These calculated values have been blurred a little, so none is exact

approximate HSE06 hybrid DFT predicts that a sulfur substitutional on oxygen in monoclinic hafnium(IV) oxide has a transition level above valence band (+4/+2) of 1.73 eV.